Calculated results with some random noise added

formula  symmetry  case  method  remark  binding energy (positive if they attract) (S_O(0) + Sn_Hf(-2) → S_O–Sn_Hf(-2)) [eV]
monoclinic HfO2  P21/c  single S atom replacing O and one Sn atom in place of a host Hf atom side by side  approximate HSE06  a level of S_O–Sn_Hf may be missing  0.71